ML-HSE06 predicts that H38C27N4O9 [P1, #1] has a predicted band gap of 3.79 eV. ML-r²SCAN+U predicts that Zr3HfCe6La2O16 [Pnma, #62] has a predicted band gap of 0.41 eV. ML-r²SCAN gives Ni3Pt on top of alumina (remark: a learned potential made the glass) a unrelaxed work of separation of 1.54 J/m². ML-r²SCAN gives Pd8RhAu3 [C222] a plasma frequency of 4.49 eV. ML-r²SCAN+rVV10 predicts that a-Nb-Se-Te (30 at.% Se and 19 at.% Te, balance Nb) (remark: a learned potential made the glass) has a density of 6.53 g/cm³. ML-r²SCAN+rVV10 gives MgHTe [C2/m, #12] a formation energy of -0.60 eV per atom. ML-HSE06 gives RuLaSr3O6 [R-3c, #167] an electronic permittivity of 4.25. ML-r²SCAN+U gives FeTi4Gd3O14 [Pmn2_1, #31] a shear modulus of 95 GPa. ML-HSE06 with spin–orbit coupling predicts that the In0.9375Ga0.0625As0.5625P0.4375/Al0.5Ga0.5As0.5625Sb0.4375 heterojunction, (001) orientation, at the in-plane lattice constant of AlSb (remark: this method failed a lab check) has an electron barrier from the first layer into the second of 0.69 eV. ML-r²SCAN+rVV10 with HSE06 band edges gives P21/m HfTe3(001) on C2/c ZrMo2O8(001) (remark: this method failed a lab check) an electron barrier of 0.67 eV. ML-r²SCAN+D3 gives a-Ge-Se-Si-Te (24 at.% Se, 20 at.% Si and 14 at.% Te, balance Ge) (remark: a learned potential made the glass) a formation energy of -0.02 eV/atom. ML-r²SCAN predicts that the (22-43) surface of Pd6KSe7 [R-3, #148] has a surface energy of 0.50 J/m². an ML model of a learned potential predicts that amorphous Si51La37Ti12 oxynitride with 22% N has a density of 4.35 g/cm³. ML-r²SCAN on a learned potential's paths predicts that diffusion of interstitial Cd in CdBTe2 [I-42d, #122] (ion charge: 1, path: the easiest) has a migration barrier of 0.17 eV. ML-r²SCAN gives CuGa3V2Er5Ge [R-3m, #166] a shear modulus of 48.7 GPa. ML-r²SCAN gives a film of Mo3Os on gallium antimonide (110) an interface energy of 1.16 J/m².